Provenance: each value below was estimated by a machine-learned model emulating the named method, and none was calculated or measured. Some random noise has been added.

Note that the estimated HSE06 total neutral-cluster binding energy for the SnBeV cluster in Ge is about 1.7 eV.
Turning to the Se_Si substitutional defect at the interface of RhGa on SiGe (110) (remark: an idealized interface), the estimated r²SCAN interface segregation energy (referenced to the dopant inside the semiconductor, negative if the best interface site attracts it) amounts to -1.6 eV.
With exchange and correlation described by estimated HSE06, the binding energy (positive if they attract) (between neutral defects) for the Ru_i-Ag_i complex in germanium (Ge) is about 0.7 eV.
Within the estimated HSE06 approximation, the binding energy (positive if they attract) (between neutral defects) for iron at an interstitial site paired with selenium at the silicon position in zinc-blende Si₀.₅Ge₀.₅ (ordered alloy) takes the value 0.62 eV.
According to estimated HSE06, the binding energy of the complex for neutral defects (isolated defects minus complex) for the Be(Cd)–Hf(Cd) center in cadmium telluride equals about 0.43 eV.
The estimated HSE06 number for the binding energy (positive if they attract) (between neutral defects) of the complex formed by a Zn interstitial and Be replacing Ge in zinc-blende GeSi (chemically ordered alloy) is 1.8 eV.
For the association energy for neutral pair from neutral constituents (positive if bound) of a defect pair of a F substitutional and a Ta interstitial in Si-I, estimated HSE06 yields 2.65 eV.
When the Os (0001)-on-PtCoO2 (01-12) interface carrying sulfur at a dose of 1.3e15 cm^-2 (remark: this method has passed no lab check, and failed one on pairs that react) is treated with estimated r²SCAN+rVV10, the work of separation after relaxation is 0.6 J/m^2.
The table lists the estimated HSE06 pairing energy (neutral pair from neutral constituents, energy released on pairing) for a magnesium-on-zirconium substitution complexed with tungsten in an interstitial position in monoclinic O2Zr (P21/c, no. 14) as 6.4 eV.
With estimated r²SCAN, the segregation energy per dopant atom for the nickel interstitial located at the Si (111)/V3Ge boundary (remark: an idealized interface) is -2.3 eV.
System: the B-Ni pair (B_{Si}–Ni_{Ge}) in zinc blende Si₀.₅Ge₀.₅ (an ordered alloy); functional: estimated HSE06; binding energy (positive if they attract) (between neutral defects): -0.4 eV.
The association energy (neutral defects, isolated defects minus complex) that estimated HSE06 assigns to the Znᵢ-Hf_Ge associate in diamond-cubic Ge is 1.3 eV.
According to estimated HSE06, the binding energy (positive if they attract) (between neutral defects) for a copper–gallium defect pair (Cu(Ge)–Ga(Si)) in zinc-blende Si0.5Ge0.5 (F-43m, ordered alloy structure) equals about -0.09 eV.
Property: Eb for neutral defects (positive = bound); system: a complex of a Si atom occupying an O lattice site and interstitial Cl in cubic yttrium sesquioxide; estimated HSE06 value: 1.9 eV.
Entry for the vacancy-lanthanum pair (V_Si–La_Si) in 4H-carborundum: estimated HSE06 association energy (neutral pair from neutral constituents, positive means attraction) = 2.03 eV.
Modelling Sb(Si)-C(Si) in diamond cubic Si with estimated HSE06, one finds that the binding energy (positive if they attract) (between neutral defects) is 0.30 eV.
With estimated r²SCAN+rVV10, the relaxed adhesion energy (work per area to split the interface, minimized over which surface keeps the impurity) for CoAl (110) on MoB2 (10-14) with nitrogen at a dose of 7.1e14 cm^-2 where the two meet (remark: this method has passed no lab check, and failed one on pairs that react) is 3.1 J/m^2.
